At the ML-r2SCAN+U level, rhombohedral SrCrF6 (R-3) shows a formation energy of -3.29 eV/atom.